Surrogate-model predictions

We ran estimated r2SCAN+rVV10 on an orthorhombic BaI2(101)/monoclinic Te2O5(001) junction and found that its interface separation energy is 0.6 J m⁻².
We ran estimated r2SCAN+rVV10 on an orthorhombic CuSe2(010)/tetragonal CuAl2(101) junction and found that its interface separation energy is 1.6 J m⁻².
When Ba(110) on LiGaO2(100) (β-NaFeO2 structure) is calculated with estimated r2SCAN+rVV10 (remark: this method failed a lab check: a work of adhesion's change between two substrates), the work of interfacial separation per unit area is 2.3 J m⁻².
We ran estimated r2SCAN+rVV10 on Cmcm YGe(010) on Cmcm VB(010) and found that its interface separation energy is 3.1 J m⁻².
We ran estimated r2SCAN+rVV10 on an orthorhombic HfSi2(010)/cubic Xe(111) junction (remark: this method failed a lab check: work of separation) and found that its interface separation energy is 0.2 J m⁻².
We ran estimated r2SCAN+rVV10 on a tetragonal Y2BiO2(101)/cubic ThO2(111) junction (remark: this method failed a lab check: work of separation) and found that its interface separation energy is 1.2 J m⁻².
We ran estimated r2SCAN+rVV10 on Fd-3m Ge(111) on Fm-3m CdF2(111) and found that its interface separation energy is 0.5 J m⁻².
We ran estimated r2SCAN+rVV10 on R-3m RbLuS2(10-11) on I4/mmm BaO2(001) and found that its interface separation energy is 0.3 J m⁻².
We ran estimated r2SCAN+rVV10 on C2/c SnNb2O6(100) on Fdd2 Au2O3(010) and found that its interface separation energy is 1.2 J m⁻².
When a film of Zn(0001) on Sr2TiO4(001) is calculated with estimated r2SCAN+rVV10 (remark: this method failed a lab check: a work of adhesion's change between two substrates), the work of interfacial separation per unit area is 0.8 J m⁻².
When Pnma GeSe(001) on R-3m Bi2Te3(0001) is calculated with estimated r2SCAN+rVV10, the interface separation energy is 0.2 J m⁻².
When a hexagonal Pt2Si3(10-10)/cubic LiBr(100) junction is calculated with estimated r2SCAN+rVV10 (remark: this method failed a lab check: work of separation), the interface separation energy is 0.4 J m⁻².